Estimates, from a fitted model

Columns: ML-estimated direct gap [eV]; ML-estimated bulk modulus K [GPa]; ML-estimated Debye temperature [K]; ML-estimated indentation hardness [GPa]
Zn0.7Mn0.3WO4 3.1 140 364 6.2
PS4N4 (space group P63mc) 3.2 10 215 1.09
Dy2Nb4Mo4O21 1.6 150 465 8.8
Ba0.96Mg0.04TmCuSe3 2.2 51 223 2.38
TlSb3Se3S2 1.4 26 164 0.61
Fe2PdCl8 2.0 16 184 1.60
RuSe1.9008S0.0192 1.3 150 403 11.3
Ga1.98Fe0.02O3 4.7 190 563 13.0
Mo0.99Re0.01Se2 (space group P63/mmc) 1.4 45 252 3.72
BaErAgSe3 2.4 49 210 1.86
CdDyCuSe3 2.0 53 202 1.82
CuBiMo2O8 1.7 80 333 4.39
ZnRb2SiS4 4.5 22 205 1.45
GeS0.25Se0.75 (space group Pnma) 1.3 38 230 1.31
In0.1139Al0.5561Se2 2.2 20 189 1.40
Sn8Ge3SeS13 1.8 25 217 1.23
Si0.068Sn0.016Ge0.8244As0.0916 1.0 69 330 5.8
Cs2AgBiBr5.92I0.08 2.5 24 136 0.73
SnS0.51Se0.49 1.1 37 201 0.67
Ca2Ga5HO10 (space group P21/c) 5.3 100 446 7.4
Y2Te3 1.0 39 207 2.13
Li2PdC2 1.9 53 347 3.87
K12Mn2GeSe10 2.6 21 181 0.87
Al1.03Ga0.97O3 6.7 220 749 18.4